Estimates for ideal, clean interfaces

hexagonal Nb3Se4 (10-10) deposited on hexagonal LiPd (10-10)
functional: ML-r2SCAN+rVV10
work of separation W_sep: 1.69 J m⁻²

cubic V3Sn (100) deposited on monoclinic BiVO4 (110)
functional: ML-r2SCAN+rVV10
remark: this method failed a lab check: work of separation
work of separation W_sep: 2.07 J m⁻²